Calculated results with some random noise added

baddeleyite-type HfO2, substitutional strontium on the hafnium sublattice paired with titanium replacing a hafnium atom by approximate HSE06 → E(-2/-3) − E_VBM 4.3 eV
α-quartz GeO2 (P3121), nearest-neighbor pair of a missing O atom and a P_Ge substitution by approximate HSE06 (remark: P_Ge–v_O(+3) has rearranged away from the named sites; P_Ge–v_O(+3) may not be converged) → binding energy (positive if they attract) (P_Ge(+1) + v_O(+2) → P_Ge–v_O(+3)) -1.2 eV
HfZrO4 (Pc), Y on the Zr sublattice adjacent to the Ga_Hf substitutional defect, an ordered alloy by approximate HSE06 → binding energy (positive if they attract) (between neutral defects) 1.4 eV
zinc-blende GaAs, Cl interstitial in charge state +1 by approximate r2SCAN → rate-limiting migration barrier (in all three dimensions) 1.07 eV